Machine-learning estimates, not calculations

We ran ML-estimated r2SCAN on B in interstitial configuration in the -1 charge state in GeO2 [P3121] (α-quartz) and found that its kinetic barrier to long-range diffusion is 2.05 eV.